Q: What does ML-HSE give for BaIn6V4O20 (space group P-1)?
A: The modulus of elasticity in shear is 41 GPa.

Q: What does ML-r²SCAN+U give for W4Cu12O17 (space group R-3m)?
A: The modulus of elasticity in shear is 22 GPa.